Calculated results with some random noise added

Task: estimate the approximate HSE06 hybrid DFT result for a nearest-neighbor Zn_In–Al_In pair in bixbyite indium oxide (space group Ia-3) (remark: the host may rearrange around Al_In–Zn_In(+1); the host may rearrange around Zn_In(+1)).
Answer: association energy (Al_In^{0} + Zn_In^{+} → (Al_In-Zn_In)^{+}, energy cost of separating the pair) 0.69 eV

Q: What does approximate HSE06 hybrid DFT give for a nearest-neighbor V_O–Ga_Al pair in theta-alumina?
A: The association energy (Ga_Al^{0} + V_O^{-} + e⁻ → (Ga_Al-V_O)^{2-}, energy cost of separating the pair) is 1.7 eV.

Q: What does approximate HSE06 hybrid DFT give for a nearest-neighbor Sc_Hf–N_O pair in o-hafnium oxide (space group Pca21)?
A: The association energy (N_O^{4+} + Sc_Hf^{-} → (N_O-Sc_Hf)^{3+}, energy cost of separating the pair) is 2.2 eV.

Task: estimate the approximate HSE06 hybrid DFT result for a nearest-neighbor V_Zn–N_O pair in monoclinic IGZO (space group P2/m) (ordered alloy phase) (remark: the host may rearrange around N_O–v_Zn(+5); N_O–v_Zn(+5) may not be converged; N_O–v_Zn(+3) can rearrange into a lower defect; the host may rearrange around N_O–v_Zn(+3); N_O–v_Zn can rearrange into a lower defect).
Answer: (5+/3+) level relative to the valence band maximum 0.24 eV

Task: estimate the approximate HSE06 hybrid DFT result for a nearest-neighbor P_Te–Ga_Cd pair in sphalerite-type cadmium telluride.
Answer: association energy (Ga_Cd^{+} + P_Te^{-} → (Ga_Cd-P_Te)^{0}, energy cost of separating the pair) 0.68 eV

Task: estimate the approximate HSE06 hybrid DFT result for a vacancy of O next to a vacancy of Zr in ZrSiO4 (space group I41/amd).
Answer: (0/2-) level relative to the valence band maximum 1.41 eV

Q: What does approximate HSE06 hybrid DFT give for B on Al's site next to B on Al's site in wurtzite AlN (space group P63mc)?
A: The association energy (Fermi level at the valence band maximum, energy cost of separating the pair) is 0.11 eV.

Task: estimate the approximate r2SCAN meta-GGA result for vacancy-assisted diffusion of substitutional nitrogen on oxygen sites in trigonal lanthanum oxide (space group P-3m1) (hexagonal, q = +1).
Answer: E_m in the (0 0 1) plane 0.39 eV

Task: estimate the approximate HSE06 hybrid DFT result for a nearest-neighbor Si_Y–Ca_Y pair in cubic yttrium oxide.
Answer: (+/0) level relative to the valence band maximum 0.94 eV

Q: What does approximate HSE06 hybrid DFT give for a nearest-neighbor S_O–Ge_Ga pair in beta-gallium oxide?
A: The association energy (Ge_Ga^{+} + S_O^{0} → (Ge_Ga-S_O)^{+}, energy cost of separating the pair) is -0.19 eV.

Q: What does approximate r2SCAN meta-GGA give for La migration by the vacancy mechanism in AlAs (space group F-43m) (zinc-blende, on Al's site, paired with a vacancy of Al, charge -3)?
A: The energy barrier for three-dimensional migration is 1.98 eV.

Q: What does approximate HSE06 hybrid DFT give for a nearest-neighbor H_i–Al_Si pair in β-silicon nitride?
A: The association energy (Al_Si^{-} + H_i^{+} → (Al_Si-H_i)^{0}, energy cost of separating the pair) is 0.45 eV.